These calculated values have been blurred a little, so none is exact

With approximate HSE06, we obtain for Si at a site normally held by Hf immediately neighbouring a vacant O site in ferroelectric orthorhombic HfO2 a binding energy at E_F = the host's own trapped hole's level of 0.63 eV.
With approximate HSE06, we obtain for La on Al's site next to interstitial Cu in alpha-Al2O3 a binding energy (positive if they attract) (La_Al(0) + Cu_i(+3) → La_Al–Cu_i(+3)) of 0.21 eV.
With approximate HSE06, we obtain for Al on Si's site next to Ge on Si's site in 4H-SiC a defect-pair binding energy for Al_Si(-1) + Ge_Si(0) → Al_Si–Ge_Si(-1) of -0.48 eV.